# Approximate values from a learned model

Q: What does ML-r²SCAN give for orthorhombic LiInGaAsS₂ (Imm2)?
A: The estimated band gap is 1.30 eV.

Task: estimate the ML-r2SCAN+U result for Ra2CoSi2O7 (C2/c) (remark: without LO-TO splitting).
Answer: top optical phonon 1003 cm⁻¹

Q: What does ML-r2SCAN with hybrid band edges give for a 4H-SiC channel with an a-Hf₀.₇Mg₀.₃S₁.₇ dielectric (remark: a learned potential made the glass; this method failed a lab check)?
A: The electron barrier is 0.28 eV.

Q: What does ML-r2SCAN with HSE06 band edges give for Zr on Nb's site in Cu3NbSe2S2 (Cmm2) (remark: further charges may be stable)?
A: The transition level above valence band (0/-1) is 0.27 eV.